A fitted model's guesses for real and hypothetical materials (not calculations):

At the ML-r²SCAN level, MgZrN2 in I41/amd shows a vibrational contribution to the free energy at 298 K of 47 meV/atom.

At the ML-r²SCAN level, Co2TiGa in P4/mmm shows a colour parameter L* of 76.7.

According to ML-r2SCAN shifted to the HSE06 gap+SOC, ordered Rb0.25K0.75PaO3 in Im-3 has an absorption threshold for vertical transitions at α = 1 μm⁻¹ of 5.05 eV.

At the ML-r²SCAN level, ZrPd3B in P4mm shows a 550 nm reflectance of 51.9 %.

According to ML-r2SCAN+rVV10, cubic BAs(110) on a hexagonal ZnO(10-10) substrate has a shortest nearest-neighbour distance across the interface of 1.43 Å.

According to ML-r²SCAN, ScPd2Mg in Pnma has an interband part of Im ε(ω) at a photon energy of 5 eV of 7.24.

According to ML-r2SCAN+SOC, AlC4N2H4I3 in P-1 has a SOC-induced valence-band spin splitting of 0.00 meV.

At the ML-r²SCAN level, RbTa3O6(TeO3)2 in R-3m shows an energy separation between the two lowest conduction bands of 0.07 eV.

According to ML-r²SCAN, Ho3Au3AlSi2 in Amm2 has a Fermi-level density of states of 0.287 per eV per atom.

According to ML-r2SCAN+SOC, LaCuSnSe3 in P21/m has a conduction band spin splitting parameter α_c of 0.0000 eV Å.

According to ML-r2SCAN+rVV10, C12H16KBF4N4O2 in P-4 has a dE_g/dP of -23 meV/GPa.

At the ML-r2SCAN+U level, Zn2SnO3 in Cc shows an estimated direct gap E_g^dir of 1.99 eV.

At the ML-r²SCAN level, melt-quenched amorphous CoCaCr (atomic ratio Co:Ca:Cr = 62:29:9) (remark: a learned potential made the glass) shows an average number of nearest neighbors per atom of 11.7.

At the ML-r²SCAN level, Cu3Re7 in C2/m (remark: probably metallic, and in good metals electrons carry most of the heat) shows a minimum phonon thermal conductivity of 1.01 W m-1 K-1.

At the ML-r2SCAN+rVV10 level, W-terminated WC(0001) with an Al(001) overlayer (remark: this method failed a lab check) shows an equilibrium wetting angle θ_eq of 0 °.

At the ML-r2SCAN+rVV10 level, CuBe2AlTe4 in Pmn21 shows a phonon band centre of 215 1/cm.

According to ML-r2SCAN+rVV10, CsDySiS4 in P212121 has an elastic tensor component C12 of 15 GPa.

At the ML-r²SCAN level, Ti7GeO16 in P-1 shows a hole DOS mass m_dh of 2.95 m0.

According to ML-PBE0, SrGa2O(BO3)2 in R32 has a mean atomic volume of 14.5 A^3/atom.

At the ML-r²SCAN level, Hf2TiPd3F18 in P-62c (calculated at 300 K) shows a Λ_median of heat-carrying phonons of 10.9 nm.

According to ML-r²SCAN, In9Ga6CuAg2 in Cmmm has an interband part of Im ε(ω) at a photon energy of 3 eV of 6.35.

At the ML-r²SCAN level, CaPt2Sb2 in P4/nmm shows an interband part of Im ε(ω) at a photon energy of 1.25 eV of 22.2.

According to ML-r²SCAN, Sc2Mo3O12 in Pba2 has a dE_g/dP of 22 meV/GPa.

At the ML-r²SCAN level, LaRuNiGe2 in I-4m2 shows a longitudinal sound velocity of 4.99 km s⁻¹.